Machine-learning estimates, not calculations

gold(111) (Fm-3m) grown on PrPt$_2$(110) (Fd-3m) | surrogate r²SCAN+rVV10 | separation work 2.65 J/m2
P-3m1 Ag2F(10-10) on Pnma NiSi(001) | surrogate r²SCAN+rVV10 | separation work 2.08 J/m2